* I4/mmm TiAl3(101) contact on Fm-3m SrSe(100): ML-r2SCAN+rVV10 with HSE06 band edges (remark: this method failed a lab check) n-type Schottky barrier height 0.54 eV
* R-3m Ti5Al2C3(0001) contact on P-4m2 Si3Ge(210) [diamond structure (310)]: ML-r2SCAN+rVV10 with HSE06 band edges (remark: this method failed a lab check) n-type Schottky barrier height 0.38 eV